Estimates from a network trained on simulations for possibly hypothetical materials

non-crystalline In3Ag89S8 by ML-r²SCAN with HSE06's shift (remark: a learned potential made the glass; this method failed a lab check) => estimated Tauc gap 1.90 eV
non-crystalline Si0.84P0.16O0.934N0.764 by ML-r²SCAN with HSE06's shift (remark: a learned potential made the glass; this method failed a lab check) => estimated Tauc gap 5.25 eV
non-crystalline 46.6CaO-39.8SiO2-13.6Al2O3 (mol%) by ML-r²SCAN with HSE06's shift (remark: a learned potential made the glass; this method failed a lab check) => estimated Tauc gap 6.10 eV
amorphous Ta72Al18B10 oxynitride with 15% N by ML-r²SCAN with HSE06's shift (remark: a learned potential made the glass; this method failed a lab check) => estimated Tauc gap 3.98 eV
amorphous Bi53Zr28W19 oxide by ML-r²SCAN with HSE06's shift (remark: a learned potential made the glass; this method failed a lab check) => estimated Tauc gap 3.60 eV
non-crystalline 58.2TiO2-27.7Nb2O5-14.2Ta2O5 (mol%) by ML-r²SCAN with HSE06's shift (remark: a learned potential made the glass; this method failed a lab check) => estimated Tauc gap 4.13 eV
non-crystalline 52TiO2-48GeO2 (mol%) by ML-r²SCAN with HSE06's shift (remark: a learned potential made the glass; this method failed a lab check) => estimated Tauc gap 4.40 eV
non-crystalline Zr27S56Te17 by ML-r²SCAN with HSE06's shift (remark: a learned potential made the glass; this method failed a lab check) => estimated Tauc gap 1.60 eV